formula  space group  theory  result
Imma Zn2SnO4(010) [spinel (110)]/Fm-3m KBr(100) stack  -  ML-r2SCAN+rVV10  shortest interatomic distance across the interface 2.5 Å
ZrCoIrRh  Pmmm  ML-r²SCAN  Weiss temperature 222 K